# Properties predicted by machine learning

Formula, Space group, System, Method, Heat-capacity-weighted anharmonic phonon linewidth as a percentage of frequency
Na16O4S28Sn7Zn8Zr, P21/c, at 300 K, ML-DFT (r2SCAN), 5.3
Mg2O4Zr, Imma, at 300 K, ML-DFT (r2SCAN), 1.6
Gd5O12Y3, I212121, at 300 K, ML-DFT (r2SCAN), 1.5
Cu7PRb14SiTe7, Cmcm, at 300 K, ML-DFT (r2SCAN), 5.0
CdN2, P-31m, at 300 K, ML-DFT (r2SCAN), 4.4
CoScTeO6, P312, at 300 K, ML-r²SCAN+U, 0.8
LiO2 (lithium superoxide), P21/c, at 300 K, ML-r²SCAN+U, 6.6
C18H12N6O4Zn, C2, at 300 K, ML-DFT (r2SCAN), 4.7
SrNb2O6 (strontium metaniobate), C2221, at 300 K, ML-DFT (r2SCAN), 3.3
CuPb2AsS4, P21, at 300 K, ML-DFT (r2SCAN), 6.3
AlBaGaS4, P4/nbm, at 300 K, ML-r²SCAN+rVV10, 1.5
Cu3Li4O8Sr4Ti, P2, at 300 K, ML-r²SCAN+rVV10, 3.8
FeP2 (iron diphosphide), Fm-3m, at 300 K, ML-DFT (r2SCAN), 0.2
Bi2MnO6Ti, Fm-3m, at 300 K, ML-r²SCAN+U, 7.9
LaBi2O4Cl, P4/mmm, at 300 K, ML-DFT (r2SCAN), 3.5
BCuNbO5, P21/c, at 300 K, ML-DFT (r2SCAN), 1.6
AlCuO5Sb, P-3, at 300 K, ML-r²SCAN+U, 1.3
Ca2Zn2O2SeS, P3m1, at 300 K, ML-DFT (r2SCAN), 1.8
HgLa4O13Si3, P63, at 300 K, ML-DFT (r2SCAN), 3.7
Br4Cs3Nb, Pnma, at 300 K, ML-r²SCAN+rVV10, 6.3
AgZnInS3, Cm, at 300 K, ML-DFT (r2SCAN), 3.1
MgCrF5, C2/c, at 300 K, ML-r²SCAN+U, 4.9
Co2O4V, P-1, at 300 K, ML-r²SCAN+U, 2.1
Ga2N4SiSr, I-42m, at 300 K, ML-DFT (r2SCAN), 1.0
Y5Ag2Au3Se9O, C2/c, at 300 K, ML-DFT (r2SCAN), 6.7
CeNa2Te3, C2/m, at 300 K, ML-DFT (r2SCAN), 3.6
Ba2CaCr2F14Mn, C2/c, at 300 K, ML-r²SCAN+U, 4.3
B4MgO10Y2, P21/c, at 300 K, ML-DFT (r2SCAN), 1.2
BiF7Sn, P21, at 300 K, ML-DFT (r2SCAN), 5.9
Tl3VS4, P-43m, at 300 K, ML-DFT (r2SCAN), 7.9
Fe2HgSeSnTe3, Cm, at 300 K, ML-r²SCAN+rVV10, 3.6
Na2SnO3 (sodium stannate), Cmc21, at 300 K, ML-DFT (r2SCAN), 2.3